Approximate values: calculated results with some random noise added.

Checked the approximate PBE0 acceptor ionization energy (0/-1) for Ag on the Zn site next to N on the O site in wurtzite ZnO and got 1.61 eV.
Density functional theory with approximate HSE06 hybrid DFT puts the ε(+1/-1) − Ev for Na on Zn's site next to a vacancy of S in zinc-blende ZnS (F-43m) at 2.1 eV.
For B on the C site next to Sc on the Si site in 4H-SiC (remark: B_C–Sc_Si can rearrange into a lower defect), the ε(-1/-2) − Ev expected from approximate r2SCAN meta-GGA is 2.32 eV.
[approximate r2SCAN meta-GGA] The ε(+2/0) − Ev for C on the B site next to a H interstitial defect in hexagonal BN is 1.2 eV.
Checked the approximate HSE06 hybrid DFT ε(-2/-3) − Ev for the B vacancy in zinc-blende BN (remark: v_B(-3) may not be converged) and got about 3.9 eV.
For the ε(+1/0) − Ev for Ca on the Ga site next to F on the O site in monoclinic Ga2O3, the approximate r2SCAN meta-GGA value is -0.48 eV.
Result for In on the Ga site next to the Ga vacancy in beta-Ga2O3 (remark: In_Ga–v_Ga(-3) may not be converged; In_Ga–v_Ga can rearrange into a lower defect), approximate PBE0 level, ε(-2/-3) − Ev: about 3.06 eV.
The ε(-1/-2) − Ev obtained with approximate r2SCAN meta-GGA for Al on the Si site next to Be on the Si site in 4H-SiC is about 0.56 eV.
As for a vacancy of Be next to a vacancy of O in wurtzite BeO (P63mc), the ε(+2/+1) − Ev with approximate HSE06 hybrid DFT comes out at about 0.69 eV.
For F on the O site next to the Sc vacancy in bixbyite Sc2O3 (remark: the host may rearrange around F_O–v_Sc(+2); the host may rearrange around F_O–v_Sc(+1)), the approximate HSE06 hybrid DFT ε(+2/+1) − Ev is about 0.56 eV.
When C on the O site next to Zr on the Hf site in HfO2 (hafnium oxide) (Pca21) (remark: the host may rearrange around C_O–Zr_Hf(+4); C_O–Zr_Hf(+4) may not be converged) is treated with approximate r2SCAN meta-GGA, the ε(+4/+3) − Ev is 2.2 eV.
